formula; space group; case; theory; specific surface energy [J/m2]
Ga₄Sc₃; Immm; (1 1 0) surface plane; ML-DFT-PBEsol; 1.27